Machine-learning estimates, not calculations

Q: What does estimated r²SCAN+rVV10 give for Pm-3m TiTc(110) deposited on R-3m PtCoO2(01-12)?
A: The work of separation W_sep is 3.84 J/m2.

Q: What does estimated r²SCAN+rVV10 give for P6_3/mmc Ti2AlN(0001) deposited on Cmcm TlI(010) (remark: this method failed a lab check: work of separation)?
A: The work of separation W_sep is 1.28 J/m2.

Task: estimate the estimated r²SCAN+rVV10 result for P3_121 IrGe4(10-11) deposited on P4_2/mnm IrO2(110).
Answer: work of separation W_sep 2.18 J/m2

Q: What does estimated r²SCAN+rVV10 give for Cmcm YGe(010) deposited on F-43m SiGe(110) (remark: this method failed a lab check: work of separation)?
A: The work of separation W_sep is 2.07 J/m2.

Task: estimate the estimated r²SCAN+rVV10 result for Be(0001) on top of C-ended antiperovskite-structured Ti3AlC(111) (remark: this method has passed no lab check, and failed one on pairs that react).
Answer: work of separation W_sep 3.87 J/m2

Q: What does estimated r²SCAN+rVV10 give for Pnma ZrPtGe(001) deposited on F-43m GaAs(111)A (remark: this method failed a lab check: work of separation)?
A: The work of separation W_sep is 2.12 J/m2.

Task: estimate the estimated r²SCAN+rVV10 result for R-3m Bi(01-12) deposited on P4_2/mnm MgSb2O6(001) (remark: this method failed a lab check: work of separation).
Answer: work of separation W_sep 1.66 J/m2

Q: What does estimated r²SCAN+rVV10 give for Pnma NiGe(001) on Fm-3m CoSi2(110)?
A: The work of separation W_sep is 2.53 J/m2.

Task: estimate the estimated r²SCAN+rVV10 result for Cmcm Pd3S(001) deposited on Pm-3m Ba3SnO(100).
Answer: work of separation W_sep 2.46 J/m2

Q: What does estimated r²SCAN+rVV10 give for P-42_1c Pd4S(110) deposited on Fd-3m C(111) (remark: this method failed a lab check: work of separation)?
A: The work of separation W_sep is 4.01 J/m2.

Task: estimate the estimated r²SCAN+rVV10 result for Pm-3m SrMg(111) on Fm-3m ThGe(100).
Answer: work of separation W_sep 1.4 J/m2

Task: estimate the estimated r²SCAN+rVV10 result for Pm-3m TbMg(100) on I-4m2 KGa3(112) (remark: this method failed a lab check: work of separation).
Answer: work of separation W_sep 2.19 J/m2